Estimates for ideal, clean interfaces

{"formula": "Ccce AuSn4(010)/Fm-3m PbS(100) junction", "xc": "estimated r2SCAN+rVV10", "remark": "this method failed a lab check: work of separation", "work of separation [J/m²]": 0.5}
{"formula": "I4_1/amd Mo2N(001)/I4/mcm TlInTe2(110) junction", "xc": "estimated r2SCAN+rVV10", "remark": "this method failed a lab check: work of separation", "work of separation [J/m²]": 1.7}
{"formula": "Cu3Au(111)/Zr-terminated CaZrO3(010) (orthorhombic perovskite structure) interface", "xc": "estimated r2SCAN+rVV10", "remark": "this method failed a lab check: a work of adhesion's change between two substrates", "work of separation [J/m²]": 1.2}
{"formula": "Cu(001)/ZnF2(110) (rutile structure) interface", "xc": "estimated r2SCAN+rVV10", "remark": "this method failed a lab check: a work of adhesion's change between two substrates", "work of separation [J/m²]": 0.7}
{"formula": "Cmmm BiTi8O7(010)/Pnma Ca2Si(001) junction", "xc": "estimated r2SCAN+rVV10", "remark": "this method failed a lab check: work of separation", "work of separation [J/m²]": 1.6}
{"formula": "P6_3/mcm Hf5Ge3(0001)/Pm-3m CoAl(111) junction", "xc": "estimated r2SCAN+rVV10", "work of separation [J/m²]": 4.6}
{"formula": "Fd-3m Bi2Ir2O7(110)/R-3m RbDyO2(10-14) junction", "xc": "estimated r2SCAN+rVV10", "remark": "this method failed a lab check: work of separation", "work of separation [J/m²]": 1.5}
{"formula": "Fd-3m HfW2(111) on P4/mcc NbTe4(111)", "xc": "estimated r2SCAN+rVV10", "work of separation [J/m²]": 3.5}
{"formula": "Fm-3m Au(111)/P-6m2 MoP(0001) junction", "xc": "estimated r2SCAN+rVV10", "work of separation [J/m²]": 3.4}
{"formula": "I4/mcm W5Si3(110)/P-6m2 WC(11-20) junction", "xc": "estimated r2SCAN+rVV10", "work of separation [J/m²]": 4.8}
{"formula": "Pm-3m BaSnO3(100)/P-43n Ag3PO4(100) junction", "xc": "estimated r2SCAN+rVV10", "work of separation [J/m²]": 1.7}
{"formula": "P2_13 CoSi(100)/P6_3/mmc Ta4AlC3(0001) junction", "xc": "estimated r2SCAN+rVV10", "work of separation [J/m²]": 4.5}
{"formula": "Pbam Y4C5(010)/I4/mmm Pt2Si(100) junction", "xc": "estimated r2SCAN+rVV10", "work of separation [J/m²]": 3}
{"formula": "P63/mmc Mg(10-11) on Pnma NiSi(111)", "xc": "estimated r2SCAN+rVV10", "work of separation [J/m²]": 3}
{"formula": "AgMg(110)/CoSi2(110) (fluorite structure) interface", "xc": "estimated r2SCAN+rVV10", "remark": "this method has passed no lab check, and failed one on pairs that react", "work of separation [J/m²]": 2.3}
{"formula": "Pm-3n W(111) on Fm-3m Cs2PtCl6(111)", "xc": "estimated r2SCAN+rVV10", "remark": "this method failed a lab check: work of separation", "work of separation [J/m²]": 1.7}
{"formula": "Pbca PdS2(001)/Pnma NdScO3(100) junction", "xc": "estimated r2SCAN+rVV10", "work of separation [J/m²]": 0.6}
{"formula": "P6/mmm HfB2(0001)/P4_2/mnm MgF2(101) junction", "xc": "estimated r2SCAN+rVV10", "remark": "this method failed a lab check: work of separation", "work of separation [J/m²]": 1.5}
{"formula": "Fm-3m Pt(100)/Pnma Ru4Si3(001) junction", "xc": "estimated r2SCAN+rVV10", "work of separation [J/m²]": 4.4}
{"formula": "Pmc2_1 ScAlN2(110) [wurtzite (10-10)]/Pmmn CrSBr(001) junction", "xc": "estimated r2SCAN+rVV10", "work of separation [J/m²]": 0.4}
{"formula": "Im-3m W(110)/P6_3/mmc Ti2GaC(0001) junction", "xc": "estimated r2SCAN+rVV10", "work of separation [J/m²]": 5.2}
{"formula": "Pm-3m TiTc(100)/C2/m Ti8Se3(20-1) junction", "xc": "estimated r2SCAN+rVV10", "work of separation [J/m²]": 5.8}
{"formula": "I4/mmm In(110)/Cmcm Hf3AlN(001) junction", "xc": "estimated r2SCAN+rVV10", "work of separation [J/m²]": 2.2}
{"formula": "Pm-3m Pd3Sn(111)/P6_3/mmc Hf(0001) junction", "xc": "estimated r2SCAN+rVV10", "work of separation [J/m²]": 4.1}